Estimated by a model fitted to DFT

| Formula | Space group | Case | Method | Result |
|---|---|---|---|---|
| quartz (O2Si) | P3221, #154 | complex of Sc substituting for Si and the H interstitial | ML-predicted HSE06 | complex binding energy for Sc_Si⁻¹ + H_i⁻¹ -> (Sc_Si–H_i)⁻² (energy released on pairing) -0.54 eV |
| beta-Ga2O3 | - | complex of As substituting for Ga and an O interstitial | ML-HSE06 | complex binding energy for As_Ga⁰ + O_i⁻² -> (As_Ga–O_i)⁻² (energy released on pairing) 0.66 eV |
| cubic Sc2O3 | Ia-3 | Si on Sc's site next to interstitial C | ML-predicted HSE06 | complex binding energy for Si_Sc⁻¹ + C_i⁻² -> (Si_Sc–C_i)⁻³ (energy released on pairing) 1.34 eV |
| zinc-blende GeSi | - | complex of B substituting for Ge and Be substituting for Si, an ordered alloy | ML-HSE06 | complex binding energy for B_Ge⁻¹ + Be_Si⁻² -> (B_Ge–Be_Si)⁻³ (energy released on pairing) -1.07 eV |
| monoclinic HfO2 | - | complex of Al substituting for Hf and the Cu interstitial | surrogate HSE06 | complex binding energy for neutral pair from neutral constituents (energy released on pairing) 5.22 eV |
| 3C-SiC | F-43m | In on Si's site next to interstitial Co | estimated HSE06 | complex binding energy for neutral pair from neutral constituents (energy released on pairing) 2.58 eV |
| w-AlN | - | complex of Sn substituting for Al and Y substituting for Al | ML-HSE06 | complex binding energy for Sn_Al⁻¹ + Y_Al⁰ -> (Sn_Al–Y_Al)⁻¹ (energy released on pairing) 0.29 eV |
| rutile GeO2 | P42/mnm, #136 | complex of N substituting for O and the Cu interstitial | ML-estimated HSE06 | complex binding energy for neutral pair from neutral constituents (energy released on pairing) 2.61 eV |